Machine-learning estimates, not calculations

With ML-predicted HSE, we obtain for manganese diffusing interstitially in diamond-cubic silicon (charge state +2) a migration barrier of 0.76 eV. Calculations on B migration by the interstitial mechanism in AlN (P63mc) (wurtzite, charge +1) with ML-predicted r²SCAN yield a migration barrier of 1.29 eV. Calculations on migration of the S_Te–V_Te pair in zincblende zinc telluride (charge state +2) with surrogate HSE yield a migration barrier of 1.41 eV. With estimated r²SCAN, we obtain for As migration by the interstitial mechanism in YOF (R-3m) (rhombohedral, charge -1) a migration barrier of 1.2 eV. With ML-estimated HSE, we obtain for Sr migration by the interstitial mechanism in GaP (F-43m) (zinc-blende, charge +2) a migration barrier of 1.53 eV. With ML-r²SCAN, we obtain for migration of the Cd_Al–V_Al pair in corundum alumina (charge state -4) a migration barrier of 2.47 eV. Calculations on manganese diffusing interstitially in zincblende indium phosphide (charge state +3) with ML-predicted r²SCAN yield a migration barrier of 1.17 eV. With surrogate HSE, we obtain for bromine diffusing interstitially in zincblende gallium arsenide (charge state +3) a migration barrier of 1.68 eV.